A fitted model's guesses for known or invented materials.

Formula	Method	Free energy of segregation to grain boundaries [eV]
palladium in gold at 400 K	ML-r²SCAN	-0.1
Na in Al at 500 K	ML-r²SCAN	-0.8
Cu in Au at 800 K	ML-r²SCAN	-0.2
zinc in iridium at 600 K	ML-r²SCAN	-0.3
In in Ni at 500 K	ML-r²SCAN	-0.7
bromine in gold at 900 K	ML-r²SCAN	-0.5
Re in Ni at 650 K	ML-r²SCAN	-0.2
copper in gold at 550 K	ML-r²SCAN	-0.1
mercury in copper at 500 K	ML-r²SCAN	-0.5
Pb in Ag at 900 K	ML-r²SCAN	-0.3
bismuth in titanium at 550 K	ML-r²SCAN	-0.4
Bi in Cu at 400 K	ML-r²SCAN	-1.0